Estimated by a model fitted to DFT

* rutile germanium dioxide, In_Ge-H_i pair: ML-predicted DFT-HSE06 E_bind (positive = bound) for In_Ge[1-] + H_i[1+] ⇌ (In_Ge-H_i)[0] 0.56 eV
* cubic gallium arsenide, Li_Ga-N_As pair: ML-predicted DFT-HSE06 E_bind (positive = bound) for Li_Ga[2-] + N_As[0] ⇌ (Li_Ga-N_As)[2-] 0.67 eV